MgCrO4 (Cmcm), boron at the magnesium position / ML-HSE06 (remark: further charges may be stable) / donor level (+1/0) above Ev 2.56 eV
Sr2Ti3O8 (C2/m), niobium at the titanium position / ML-HSE06 (remark: further charges may be stable) / donor level (+1/0) above Ev 3.74 eV
Na2W2O7 (P-1), aluminum at the sodium position / ML-r2SCAN with HSE06 band edges (remark: further charges may be stable) / donor level (+1/0) above Ev 4.20 eV
POF (Pnma), fluorine-on-oxygen antisite / ML-HSE06 (remark: further charges may be stable) / donor level (+1/0) above Ev 1.98 eV
chalcopyrite BeGeP2, antimony at the germanium position / ML-r2SCAN with HSE06 band edges (remark: further charges may be stable) / donor level (+1/0) above Ev 1.49 eV
BaGaF5 (P212121), S on F's site / ML-r2SCAN with HSE06 band edges (remark: further charges may be stable) / donor level (+1/0) above Ev 3.56 eV
scheelite LaNbO4, zirconium at the lanthanum position / ML-HSE06 (remark: further charges may be stable) / donor level (+1/0) above Ev 4.68 eV
BaMgS2 (Cmcm), sulfur monovacancy / ML-DD-RSH-CAM (remark: further charges may be stable) / donor level (+1/0) above Ev 3.07 eV